Machine-learning estimates, not calculations

With estimated r2SCAN+rVV10, we obtain for cubic CoSi(111)/cubic LaMg2(111) an ideal work of separation of 3.72 J/m^2.
With estimated r2SCAN+rVV10, we obtain for cubic Co(111)/tetragonal ZrO2(101) (remark: this method failed a lab check: work of separation) an ideal work of separation of 1.44 J/m^2.
With estimated r2SCAN+rVV10, we obtain for R3m GeTe(11-20) on P2/c InNbO4(110) an ideal work of separation of 0.74 J/m^2.
Calculations on tetragonal ZnGeP2(100)/hexagonal ZnO(11-20) with estimated r2SCAN+rVV10 yield an ideal work of separation of 1.47 J/m^2.
Calculations on tetragonal Hf2Si(101)/orthorhombic BaI2(100) with estimated r2SCAN+rVV10 (remark: this method failed a lab check: work of separation) yield an ideal work of separation of 0.8 J/m^2.
With estimated r2SCAN+rVV10, we obtain for cubic V(110)/rhombohedral MoS2(0001) (remark: this method failed a lab check: work of separation) an ideal work of separation of 2.19 J/m^2.
Calculations on cubic LaMg2(110)/cubic V(110) with estimated r2SCAN+rVV10 yield an ideal work of separation of 2.63 J/m^2.
With estimated r2SCAN+rVV10, we obtain for cubic YZn(110)/cubic Dy2O3(110) (remark: this method failed a lab check: work of separation) an ideal work of separation of 1.81 J/m^2.
Calculations on hexagonal MoC(10-10)/cubic InP(111)A with estimated r2SCAN+rVV10 (remark: this method failed a lab check: work of separation) yield an ideal work of separation of 1.92 J/m^2.
Calculations on tetragonal RuO2(100)/tetragonal In(110) with estimated r2SCAN+rVV10 yield an ideal work of separation of 1.82 J/m^2.
With estimated r2SCAN+rVV10, we obtain for hexagonal Tc(10-11)/orthorhombic ZrSi(010) an ideal work of separation of 4.95 J/m^2.
Calculations on tetragonal Zr2Si(101)/rhombohedral RbNdSe2(10-11) with estimated r2SCAN+rVV10 (remark: this method failed a lab check: work of separation) yield an ideal work of separation of 1.1 J/m^2.
With estimated r2SCAN+rVV10, we obtain for hexagonal MgB2(10-10)/monoclinic Ta2O5(100) (remark: this method failed a lab check: work of separation) an ideal work of separation of 1.74 J/m^2.
With estimated r2SCAN+rVV10, we obtain for cubic SmRh(111)/cubic PdAs2(111) an ideal work of separation of 3.3 J/m^2.
With estimated r2SCAN+rVV10, we obtain for rhombohedral NiS(02-21)/cubic YPt3(110) an ideal work of separation of 2.65 J/m^2.
With estimated r2SCAN+rVV10, we obtain for P4/nmm ZrS(001) on P-421m BaTe3(001) (remark: this method failed a lab check: work of separation) an ideal work of separation of 0.48 J/m^2.